# Predictions of a model fitted to DFT for known or invented materials

[ML-r2SCAN] trigonal Ba2LaYCu6 (P-31c): universal anisotropy index = 0.90